Machine-learning estimates, not calculations

{"formula": "Ge", "case": "vacancy-mediated Nb diffusion on the Ge sublattice, -2 charge state", "xc": "surrogate r²SCAN", "migration barrier [eV]": 1.32}
{"formula": "Si", "case": "vacancy-mediated Ta diffusion on the Si sublattice, +2 charge state", "xc": "ML-predicted HSE", "migration barrier [eV]": 2.2}
{"formula": "orthorhombic YF3", "sg": "Pnma", "case": "diffusion of interstitial Br, +1 charge state", "xc": "ML-HSE", "migration barrier [eV]": 0.87}
{"formula": "GeO2", "sg": "P3121", "case": "As migration by the interstitial mechanism, α-quartz, charge +5", "xc": "estimated r²SCAN", "migration barrier [eV]": 1.52}
{"formula": "bixbyite Y2O3", "sg": "Ia-3", "case": "diffusion of interstitial Cl, -1 charge state", "xc": "ML-predicted r²SCAN", "migration barrier [eV]": 1.62}
{"formula": "zinc selenide ZnSe", "case": "vacancy-mediated Te diffusion on the Se sublattice, neutral", "xc": "surrogate HSE", "migration barrier [eV]": 2.49}
{"formula": "zinc telluride ZnTe", "case": "diffusion of interstitial Ga, +1 charge state", "xc": "estimated r²SCAN", "migration barrier [eV]": 0.97}
{"formula": "hcp Co", "sg": "P6_3/mmc", "case": "vacancy-mediated Sc diffusion on the Co sublattice", "xc": "ML-r²SCAN", "migration barrier [eV]": 1.05}
{"formula": "InP", "sg": "F-43m", "case": "S migration by the vacancy mechanism, zinc-blende, on P's site, paired with a vacancy of P, charge -2", "xc": "ML-predicted HSE", "migration barrier [eV]": 2.42}
{"formula": "zinc oxide ZnO", "case": "diffusion of interstitial Mo, +2 charge state", "xc": "estimated HSE", "migration barrier [eV]": 1.05}
{"formula": "corundum Al2O3", "sg": "R-3c", "case": "diffusion of interstitial Cd, +2 charge state", "xc": "estimated r²SCAN", "migration barrier [eV]": 2.2}
{"formula": "3C-SiC", "sg": "F-43m", "case": "vacancy-mediated Zr diffusion on the Si sublattice, -2 charge state", "xc": "ML-predicted HSE", "migration barrier [eV]": 4.18}